Calculated results with some random noise added

monoclinic HfO2, niobium atom occupying a hafnium site paired with a vacant oxygen site | approximate HSE06 | transition level above valence band (-1/-2): 5.16 eV
4H-SiC [P63mc], Ti in place of one Si atom beside Sc substituting for Si | approximate HSE06 | transition level above valence band (0/-1): 0.53 eV